Surrogate-model predictions:

We ran ML-DFT (r2SCAN) on Sr<sub>12</sub>Ca<sub>2</sub>MgSn<sub>15</sub> (space group P-62m) and found that its real part of the relative permittivity at 633 nm is 7.6.
We ran ML-r2SCAN+rVV10 on amorphous Ge30Nb29Zr27Y14 oxide (remark: a learned potential made the glass) and found that its average cation coordination is 5.61.
When LaScSe2S (space group Pnma) is calculated with ML-r2SCAN + SOC, the r2SCAN+SOC band gap is 1.14 eV.
When Ta<sub>3</sub>As<sub>2</sub>PO<sub>12</sub> (space group P2<sub>1</sub>/c) is calculated with ML-r2SCAN+U shifted to the HSE06 gap, the long-wavelength limit of the optical refractive index n<sub>∞</sub> is 2.03.